Estimates from a network trained on simulations for real and hypothetical materials

ML-r2SCAN+rVV10 and r2SCAN run on W6SeS9O2 (P1) finished: magnitude of the hydrostatic piezoelectric strain constant = 1.4 pC/N
ML-r2SCAN run on Th3Mg7Zn9Rh15 (Pm, no. 6) finished: imaginary dielectric function ε2 (interband only) at 3 eV = 12